According to ML-r²SCAN, Na₃SnPo₃ [P2₁/c] has a clamped-ion permittivity ε∞ computed with the r2SCAN functional of 7.7.

According to ML-HSE06, Mg₂TaN₃ [Cmce] has an ε_inf of 5.3.

According to ML-r²SCAN, SiB2O5 [C2] has an ε_inf of 2.6.

According to ML-r²SCAN, KLiBe₂I₃BrCl₂ [P1] has a clamped-ion permittivity ε∞ computed with the r2SCAN functional of 3.0.